Output of a DFT surrogate for known or invented materials (not simulated directly)

When monoclinic Mn(IO3)2 (P2_1, #4) is calculated with ML-r²SCAN and HSE06, the magnitude of the hydrostatic piezoelectric strain constant is 38.78 pC/N.

When hexagonal In7Sn3SbO18 (P6_3, #173) is calculated with ML-r²SCAN, the magnitude of the hydrostatic piezoelectric strain constant is 2.04 pC/N.